Approximate values from a learned model for materials that may not exist (not calculations):

At the ML-GW (G0W0 from r2SCAN) level, NaLiNdCuOSeS in Pmmn (remark: 4f levels left out) shows an estimated energy gap of 2.71 eV.

At the ML-hybrid DFT (HSE06) level, NaZn4As2P in P4/mmm shows an estimated energy gap of 0.73 eV.

According to ML-hybrid DFT (HSE06), ordered Cs0.5K0.5MnCl3 in Amm2 has an estimated energy gap of 5.17 eV.

According to ML-hybrid DFT (HSE06), Be2CdZn2Se5 in Cmc21 has an estimated energy gap of 2.97 eV.

At the ML-hybrid DFT (HSE06) level, CrCo4Al in F-43m shows an estimated energy gap of 0.00 eV.

According to ML-hybrid DFT (HSE06), Sr2TiVGa5Sn2Ru in P-6m2 has an estimated energy gap of 0.00 eV.

At the ML-hybrid DFT (HSE06) level, LaPd5Ni in P4/mmm shows an estimated energy gap of 0.00 eV.

According to ML-hybrid DFT (HSE06), (NH4)2S5 in P21/c has an estimated energy gap of 3.15 eV.

At the ML-hybrid DFT (HSE06) level, Pr2BiN in P4/nmm (remark: 4f levels left out) shows an estimated energy gap of 0.00 eV.

According to ML-hybrid DFT (HSE06), LaWO4F in C2/m has an estimated energy gap of 6.18 eV.

According to ML-hybrid DFT (HSE06), SrCa2N2 in P-3m1 has an estimated energy gap of 2.53 eV.

At the ML-hybrid DFT (HSE06) level, Tb(IO3)3 in P21/c (remark: 4f levels left out) shows an estimated energy gap of 5.05 eV.

At the ML-hybrid DFT (HSE06) level, Sc2Ge2Te3Se2 in R-3m shows an estimated energy gap of 1.10 eV.

At the ML-hybrid DFT (HSE06) level, K2PbNpSe4 in P2/m shows an estimated energy gap of 1.45 eV.

At the ML-hybrid DFT (HSE06) level, ordered Cs0.5Na0.5AlBr4 in R-3 shows an estimated energy gap of 5.72 eV.

At the ML-hybrid DFT (HSE06) level, YRhTiO5 in Pbam shows an estimated energy gap of 2.78 eV.